Task: estimate the ML-r2SCAN result for V5PtRh4 (P4/mmm, No. 123).
Answer: absorption of a small sphere in water (700 to 1350 nm) 3.60 μm²/μm³

Task: estimate the ML-r2SCAN result for MnCr3Ni16S4O12 (I-42m, No. 121).
Answer: absorption of a small sphere in water (700 to 1350 nm) 6.19 μm²/μm³

Q: What does ML-r2SCAN give for Sn2SeTe2 (C2/m, No. 12)?
A: The absorption of a small sphere in water (700 to 1350 nm) is 5.82 μm²/μm³.

Q: What does ML-r2SCAN give for SrCo2Pd5 (Immm)?
A: The absorption of a small sphere in water (700 to 1350 nm) is 4.90 μm²/μm³.

Task: estimate the ML-r2SCAN result for Zr2Mn2In2Rh (R-3m, No. 166).
Answer: absorption of a small sphere in water (700 to 1350 nm) 5.09 μm²/μm³

Task: estimate the ML-r2SCAN result for OCu2Au2Zn2 (C2/m, No. 12).
Answer: absorption of a small sphere in water (700 to 1350 nm) 4.30 μm²/μm³

Task: estimate the ML-r2SCAN result for Sc3RhAl8 (R3m).
Answer: absorption of a small sphere in water (700 to 1350 nm) 4.07 μm²/μm³

Task: estimate the ML-r2SCAN result for Ta3InAl3 (C2/m, No. 12).
Answer: absorption of a small sphere in water (700 to 1350 nm) 4.53 μm²/μm³